Q: What does ML-r2SCAN give for tetragonal intermetallic AuPd6 (I4/mmm)?
A: The cohesive energy is 4.01 eV per atom.

Q: What does ML-r2SCAN give for La2Sc12V3Zn8Ru (Fmm2)?
A: The cohesive energy is 3.71 eV per atom.

Task: estimate the ML-r2SCAN result for cubic intermetallic Zr3Bi (Pm-3n).
Answer: cohesive energy 5.14 eV per atom

Task: estimate the ML-r2SCAN result for monoclinic Sr3Y2UP6 (strontium yttrium uranium phosphide) (C2/m).
Answer: cohesive energy 4.83 eV per atom

Q: What does ML-r2SCAN give for trigonal Ba10CuGe8In2Sr2 (P3m1)?
A: The cohesive energy is 3.39 eV per atom.

Q: What does ML-r2SCAN give for triclinic AsBa8Nb15O48 (P1)?
A: The cohesive energy is 6.48 eV per atom.

Task: estimate the ML-r2SCAN result for La8Cu (I4/mmm).
Answer: cohesive energy 3.91 eV per atom

Q: What does ML-r2SCAN give for rhombohedral Na3O3SeV (R3c)?
A: The cohesive energy is 4.46 eV per atom.

Q: What does ML-r2SCAN give for tetragonal B6Co9Mg8Sb3Y (P4mm)?
A: The cohesive energy is 4.17 eV per atom.

Task: estimate the ML-r2SCAN result for tetragonal intermetallic Ba2Zn5Mn3 (P-4m2).
Answer: cohesive energy 2.22 eV per atom

Task: estimate the ML-r2SCAN result for Sr2In3Ga (Cm).
Answer: cohesive energy 2.85 eV per atom

Task: estimate the ML-r2SCAN result for hexagonal Ni2WC3 (nickel tungsten carbide) (P6_3/mmc).
Answer: cohesive energy 6.41 eV per atom

Task: estimate the ML-r2SCAN result for triclinic intermetallic MgPd7Cu4 (P-1).
Answer: cohesive energy 4.05 eV per atom

Task: estimate the ML-r2SCAN result for rhombohedral Cs2BeZn2Te4 (cesium beryllium zinc telluride) (R3).
Answer: cohesive energy 2.72 eV per atom

Task: estimate the ML-r²SCAN+rVV10 result for orthorhombic HO2P (P2_12_12_1).
Answer: cohesive energy 4.47 eV per atom

Task: estimate the ML-r²SCAN+rVV10 result for hexagonal InS (P6/mmm).
Answer: cohesive energy 3.58 eV per atom

Q: What does ML-r2SCAN give for hexagonal Ba2CeH3O6Ru3 (P6_3/mmc)?
A: The cohesive energy is 5.15 eV per atom.

Q: What does ML-r2SCAN give for orthorhombic CaSnC (calcium tin carbide) (Cmmm)?
A: The cohesive energy is 4.71 eV per atom.

Q: What does ML-r2SCAN give for orthorhombic SrMgLa2O5 (strontium magnesium lanthanum oxide) (Cmcm)?
A: The cohesive energy is 6.17 eV per atom.

Q: What does ML-r2SCAN give for tetragonal intermetallic MgPdZn (P-4m2)?
A: The cohesive energy is 2.92 eV per atom.

Task: estimate the ML-r2SCAN result for Ca2ZnMoN4 (Pmmn).
Answer: cohesive energy 4.69 eV per atom

Task: estimate the ML-r²SCAN+rVV10 result for W15H10F6S2 (P-1).
Answer: cohesive energy 5.60 eV per atom

Q: What does ML-r2SCAN give for Hf5Fe7Sn2 (Pmmn)?
A: The cohesive energy is 5.29 eV per atom.

Q: What does ML-r²SCAN+rVV10 give for cubic AsNaSe2 (Fd-3m)?
A: The cohesive energy is 2.94 eV per atom.